# Learned estimates of DFT results for materials that may not exist (not simulated directly)

ZrGa$_2$/aluminum phosphide (001) interface by ML-r2SCAN => interfacial energy γ 0.82 J m⁻²